Machine-learning estimates, not calculations

Compound & Space group & System & Method & Remark & Result \\
\hline
baddeleyite (ZrO2) & - & single Ca atom replacing Zr immediately neighbouring a single Zr vacancy & ML-HSE06 & - & energy released by the reaction Ca_Zr(-2) + v_Zr(-2) → Ca_Zr–v_Zr(-4) 0.29 eV \\
HfO2 & Pca21 & Be_Hf-C_O pair & ML-estimated HSE06 & - & E_B (neutral) 6.04 eV \\
4H-SiC & - & nearest-neighbour pair of a single Ni interstitial and a vacancy left by a missing C atom & surrogate HSE06 & shallow levels aren't counted & transition level above valence band (+1/0) 1.51 eV \\
α-CaF2 & - & Cu on Ca's site next to a vacancy of F & surrogate HSE06 & shallow levels aren't counted & -2/-3 thermodynamic level (from VBM) 9.37 eV \\
wurtzite AlN & P63mc & Ga on N's site next to interstitial vanadium (V, which isn't a vacancy) & ML-HSE06 hybrid DFT & - & binding energy (positive if they attract) (Ga_N(+3) + vanadium_i(+3) → Ga_N–vanadium_i(+6)) -1.92 eV \\
hexagonal La2O3 & - & 1NN complex of one Sc atom in place of a host La atom with one Nb atom in place of a host La atom & ML-predicted HSE06 & - & binding energy (positive if they attract) (Nb_La(+2) + Sc_La(+1) → Nb_La–Sc_La(+3)) 0.18 eV \\
zinc-blende BN & - & In on B's site next to interstitial F & estimated HSE06 & - & energy gain upon In_B(0) + F_i(+1) → In_B–F_i(+1) 0.76 eV \\
alpha-Al2O3 & R-3c & copper interstitial next to interstitial fluorine & surrogate HSE06 & - & energy lowering upon pairing, Cu_i(+2) + F_i(-1) → Cu_i–F_i(+1) 1.3 eV \\
zinc-blende GaAs & - & Y on Ga's site next to a vacancy of As & estimated HSE06 & - & charge-neutral pair binding energy 0.95 eV \\
β-Ga2O3 & C2/m & Mo on Ga's site next to interstitial Ga & estimated HSE06 & shallow levels aren't counted & +2/+1 thermodynamic level (from VBM) 3.64 eV \\
hexagonal GeO2 & - & N_O-Zn_Ge pair & ML-HSE06 & - & binding energy (positive if they attract) (between neutral defects) 2.36 eV \\
rhombohedral perovskite LaAlO3 & - & Hf on Al's site next to interstitial C & surrogate HSE06 & - & binding energy of the complex formed via Hf_Al(+1) + C_i(+1) → Hf_Al–C_i(+2) 0.05 eV \\